# Values estimated by a neural network for materials that may not exist

Na2Bi(CO3)(PO4) in P21/m; ML-r2SCAN shifted to the HSE06 gap; refractive-index anisotropy at 589 nm 0.086
Ba6OSe3S2 in C2/m; ML-r2SCAN+rVV10 shifted to the HSE06 gap; Abbe's number 12.0